1. YZn4Ge2 (space group P-3m1): ML-r²SCAN interband part of Im ε(ω) at a photon energy of 0.5 eV 29
2. Pd$_6$ZnAs$_2$ (space group C2/m): ML-r²SCAN interband part of Im ε(ω) at a photon energy of 0.5 eV 80